Surrogate-model predictions

According to estimated DFT-HSE06, a nitrogen–beryllium defect pair (N_O–Be_i) in monoclinic zirconia (P21/c, #14) (remark: shallow levels aren't counted) has a (+1/+6) CTL below the CBM of 3.95 eV.
According to surrogate DFT-HSE06, a fluorine–iron defect pair (F_O–Fe_Al) in sapphire (alumina) (remark: shallow levels aren't counted) has a (-2/-1) CTL below the CBM of 0.53 eV.